# Machine-learning estimates for materials that may not exist (not calculations)

formula & symmetry & system & functional & remark & result \\
\hline
junction between InxGa1−xAs (x = 0.875) and InxAl1−xP (x = 0.75), (110) orientation, at the in-plane lattice constant of InP & - & - & ML-HSE06+SOC & this method failed a lab check & hole barrier from the first layer into the second 0.65 eV \\
Ag2Ga2Na3As33 & #9 & arsenic vacancy defect & ML-r2SCAN+rVV10 with HSE06 band edges & further charges may be stable & transition level above valence band (0/-1) 0.45 eV \\
AgCu12GaInAl (010) & #65 & - & ML-r²SCAN & - & surface energy 1.18 J/m² \\
CrSe2 homobilayer & - & - & ML-r2SCAN+rVV10 & this method failed a lab check & work of separation 0.441 J/m² \\
MnSiNi3Pt & #146 & - & ML-r²SCAN & - & mean linear thermal expansion at 300 K 11.2 ppm/K \\
TlBC2O6 & C2 & (001) surface & ML-r²SCAN & - & ionization energy 6.27 eV \\
Ni11Co3InO20 & #9 & - & ML-r2SCAN+U & - & electron effective mass 3.8 electron masses \\
VP2 & Pa-3 & neutral P vacancy, P-rich & ML-r²SCAN & - & formation energy 1.98 eV \\
C10H9ClN4OS & #2 & - & ML-r2SCAN+rVV10 & - & hole mass 8.2 m_e \\
YScO3(100) with an AuSn(10-10) overlayer & - & - & ML-r2SCAN+rVV10 with HSE06 band edges & this method failed a lab check & electron barrier 2.72 eV \\
CuPt2Co & #123 & one copper and one cobalt atom with their lattice sites swapped, charge: 0 & ML-r²SCAN & - & energy to exchange two nearby atoms 0.10 eV \\
Ba2V3O9H & #11 & - & ML-r2SCAN+U & - & electron effective mass 14.3 electron masses \\
58.7SiO2-19.8P2O5-21.6GeO2 glass (mol%) & - & - & ML-r2SCAN+rVV10 & a learned potential made the glass & formation energy -2.50 eV/atom \\
CuZr3Mg2 & #129 & - & ML-r²SCAN & - & shear modulus 37.9 GPa \\
Li6Y3Hg3PoI19 & P-1 & - & ML-r2SCAN+rVV10 & without LO-TO splitting & highest zone-center phonon 288 cm⁻¹ \\
Re(0001) on Sn-ended CaSnO3(010) (orthorhombic perovskite structure) & - & - & ML-r2SCAN+rVV10 & this method failed a lab check & work of separation 2.51 J/m² \\